# A fitted model's guesses for real and hypothetical materials

CaMgNi2O4 (I212121), neutral Mg vacancy, Mg-rich; ML-DFT (r2SCAN); E_f: 6.3 eV
glassy In–W–Zn–O (22.9 at.% In, 8 at.% W, 5.4 at.% Zn and 63.7 at.% O); ML-r2SCAN with HSE06's shift (remark: a learned potential made the glass; this method failed a lab check); predicted optical gap E_opt from Tauc extrapolation: 3.3 eV
tetragonal NaAu2Pd2(201) (P4/nmm); ML-DFT (r2SCAN); electron work function: 4.3 eV
W2PtC (P63/mmc), W and Pt on each other's sites, charge: 0; ML-DFT (r2SCAN); swap energy ΔE_swap for two nearby atoms: 3.2 eV
Cu3Au(111) on Ga2O3(01−12) (corundum structure); ML-r2SCAN+rVV10 with HSE06 band edges; φ_Bn: 1.5 eV
cubic Rb2MnH6 (Fm-3m); ML-r2SCAN+rVV10; hole mass: 18 m0
a-SiO2/a-HfO2 interface with Pb–La oxide interlayer (cation ratio 75:25); ML-DFT (r2SCAN) (remark: a learned potential made the glass; this method failed a lab check; the HfO2 is largely crystalline); Vth change: -0.85 V
monoclinic K2Cr2CeS6 (C2/m); ML-DFT (r2SCAN); m_e*: 13 m0
tetragonal Sc4Cu3Al(100) (P4/mmm); ML-DFT (r2SCAN); electron work function: 3.7 eV
Pb-terminated tetragonal perovskite-structured PbTiO3(100)–Zn(0001) interface; ML-r2SCAN+rVV10 with HSE06 band edges; φ_Bn: 1.3 eV
crystalline BiTaC2/a-Al2O3 interface, interfacial oxygen 2 nm⁻²; ML-DFT (r2SCAN) (remark: a learned potential made the glass); work of separation W_sep without relaxation: 1.9 J/m²
Os2Si3 (Pbcn), Au on Si's site; ML-hybrid DFT (HSE06) (remark: further charges may be stable); acceptor ionization energy (−1/0): 0.5 eV